ML-r2SCAN+rVV10 gives glassy Si0.6Ca0.35Zr0.05O0.66N0.66 (remark: a learned potential made the glass) a tensile modulus of 117 GPa.
ML-r2SCAN+rVV10 gives glassy HfO2–TeO2–GeO2 (86 mol% HfO2, 7 mol% TeO2, 7 mol% GeO2) (remark: a learned potential made the glass) a tensile modulus of 133 GPa.
ML-DFT-r2SCAN gives melt-quenched amorphous Zr66Cu34 (at.%) (remark: a learned potential made the glass; the modulus is about 15% above a fully relaxed glass's) a tensile modulus of 71 GPa.
ML-DFT-r2SCAN gives melt-quenched amorphous Hf76Fe13P11 (at.%) (remark: a learned potential made the glass; the modulus is about 15% above a fully relaxed glass's) a tensile modulus of 106 GPa.
ML-DFT-r2SCAN gives melt-quenched amorphous Mo51Co25Zr24 (at.%) (remark: a learned potential made the glass; the modulus is about 15% above a fully relaxed glass's) a tensile modulus of 119 GPa.
ML-r2SCAN+rVV10 predicts that amorphous Nb37Al33Sr30 oxide (remark: a learned potential made the glass) has a tensile modulus of 74 GPa.
ML-r2SCAN+rVV10 predicts that amorphous Si63Fe32Al5 oxide (remark: a learned potential made the glass) has a tensile modulus of 64 GPa.
ML-r2SCAN+rVV10 predicts that glassy HfO2–Al2O3–TiO2–SiO2 (62.7 mol% HfO2, 18.3 mol% Al2O3, 15.4 mol% TiO2, 3.6 mol% SiO2) (remark: a learned potential made the glass) has a tensile modulus of 147 GPa.
ML-r2SCAN+rVV10 gives glassy In2O3–GeO2–ZnO (43.9 mol% In2O3, 38.8 mol% GeO2, 17.3 mol% ZnO) (remark: a learned potential made the glass) a tensile modulus of 98 GPa.
ML-r2SCAN+rVV10 predicts that amorphous Ge30As18P10Si42 (remark: a learned potential made the glass) has a tensile modulus of 79 GPa.
ML-DFT-r2SCAN gives amorphous W70P30 (remark: a learned potential made the glass; the modulus is about 15% above a fully relaxed glass's) a tensile modulus of 222 GPa.
ML-r2SCAN+rVV10 predicts that amorphous Zr54Ta26La20 oxide (remark: a learned potential made the glass) has a tensile modulus of 113 GPa.
ML-r2SCAN+rVV10 gives glassy Ge4As15Te81 (at.%) (remark: a learned potential made the glass) a tensile modulus of 18.9 GPa.
ML-DFT-r2SCAN gives melt-quenched amorphous Co57Zr12P31 (at.%) (remark: a learned potential made the glass; the modulus is about 15% above a fully relaxed glass's) a tensile modulus of 173 GPa.
ML-r2SCAN+rVV10 predicts that glassy Al22In7Se71 (at.%) (remark: a learned potential made the glass) has a tensile modulus of 24.2 GPa.
ML-r2SCAN+rVV10 predicts that glassy In2O3–HfO2–SnO2–WO3 (57.5 mol% In2O3, 26.8 mol% HfO2, 11 mol% SnO2, 4.7 mol% WO3) (remark: a learned potential made the glass) has a tensile modulus of 112 GPa.
ML-r2SCAN+rVV10 predicts that amorphous In51Sn25Al24 oxide (remark: a learned potential made the glass) has a tensile modulus of 120 GPa.
ML-r2SCAN+rVV10 predicts that amorphous B34Y30Si19Al17 oxynitride with 29% N (remark: a learned potential made the glass) has a tensile modulus of 104 GPa.
ML-r2SCAN+rVV10 gives glassy La22Se78 (at.%) (remark: a learned potential made the glass) a tensile modulus of 27.4 GPa.
ML-r2SCAN+rVV10 predicts that glassy ZnO–GeO2–WO3–Al2O3 (51.5 mol% ZnO, 25.8 mol% GeO2, 19.6 mol% WO3, 3.1 mol% Al2O3) (remark: a learned potential made the glass) has a tensile modulus of 68 GPa.
ML-r2SCAN+rVV10 gives glassy Ga24B61H15 (at.%, 2.630 g/cc) (remark: a learned potential made the glass) a tensile modulus of 277 GPa.
ML-r2SCAN+rVV10 predicts that glassy Ge7P65Se28 (at.%) (remark: a learned potential made the glass) has a tensile modulus of 22.3 GPa.
ML-r2SCAN+rVV10 predicts that amorphous Ga68In28Sb4 oxide (remark: a learned potential made the glass) has a tensile modulus of 116 GPa.
ML-r2SCAN+rVV10 gives glassy La27Sn9Ge57Sb7 (at.%) (remark: a learned potential made the glass) a tensile modulus of 55 GPa.
ML-r2SCAN+rVV10 gives glassy In2O3-SnO2-Ga2O3 (molar ratio 32.1:50.7:17.2) (remark: a learned potential made the glass) a tensile modulus of 118 GPa.
ML-r2SCAN+rVV10 gives amorphous Si50Ca38Sn12 oxynitride with 25% N (remark: a learned potential made the glass) a tensile modulus of 95 GPa.
ML-r2SCAN+rVV10 gives amorphous Sb51Sn49 oxide (remark: a learned potential made the glass) a tensile modulus of 104 GPa.
ML-r2SCAN+rVV10 predicts that amorphous Hf53Al25La22 oxide (remark: a learned potential made the glass) has a tensile modulus of 125 GPa.
ML-r2SCAN+rVV10 gives glassy Al2O3–Nb2O5–HfO2 (76.4 mol% Al2O3, 12.3 mol% Nb2O5, 11.3 mol% HfO2) (remark: a learned potential made the glass) a tensile modulus of 153 GPa.
ML-r2SCAN+rVV10 predicts that glassy Ga5Sb8Se87 (at.%) (remark: a learned potential made the glass) has a tensile modulus of 14.5 GPa.
ML-r2SCAN+rVV10 gives glassy Ge17As14Se69 (at.%) (remark: a learned potential made the glass) a tensile modulus of 13.5 GPa.
ML-r2SCAN+rVV10 predicts that glassy Ge39Sb8Te53 (at.%) (remark: a learned potential made the glass) has a tensile modulus of 26.5 GPa.